Learned estimates of DFT results for known or invented materials (not simulated directly).

At the ML-r2SCAN+rVV10 level, the Rh(001)/OsB2(110) interface (remark: this method failed a lab check) shows an ideal work of separation of 4.9 J m-2. At the ML-r2SCAN level, intermetallic MnCo2 in P-3m1, trigonal shows a ρ(300 K) of 9 μΩ cm. At the ML-HSE06 level, B20H22N2O in P1, triclinic shows a predicted band gap of 5.3 eV. At the ML-r2SCAN+rVV10 level, Ti2Ba2Sb2N in P2_1/m, monoclinic shows an ω_p of 1.5 eV. According to ML-HSE06, the (101) facet of radium strontium indium oxide Ra2SrIn2O6 in I4/mmm, tetragonal (from the bulk band edges) has an ionisation energy of 4.7 eV. According to ML-r2SCAN+rVV10, Ag4Sr5As4Br2F4 in P3m1, trigonal has a modulus of rigidity of 21 GPa. According to ML-r2SCAN, Sn3V4Lu12GeP4N8 in P-6m2, hexagonal has a formation enthalpy of -1.4 eV/atom. At the ML-HSE06 with spin–orbit coupling level, In0.3125Ga0.6875Sb/Hg0.125Zn0.125Mg0.75Te on In0.625Ga0.375Sb(001) (remark: this method failed a lab check) shows an electron barrier from In0.3125Ga0.6875Sb into Hg0.125Zn0.125Mg0.75Te of 0.9 eV. At the ML-HSE06 with spin–orbit coupling level, the junction between GaP0.125As0.875 and Ge0.15625Si0.84375 on GaP(001) (remark: this method failed a lab check) shows a hole barrier from GaAs0.875P0.125 into Si0.84375Ge0.15625 of 0.3 eV. At the ML model of the study of adsorption in HSE06 (starting from r2SCAN+rVV10's structures) level, a Ti8C5O3(10-17) slab in R-3m, rhombohedral shows a CO adsorption energy (HSE06) of -0.9 eV. According to ML-r2SCAN, the palladium iron arsenide PdFe5As3 in P2_1/m, monoclinic has a formation enthalpy of -0.1 eV/atom. According to ML-r2SCAN+U and HSE06, the cerium molybdenum lead oxide CeMoPbO5 in P3_1, trigonal has an ε_inf of 5.6.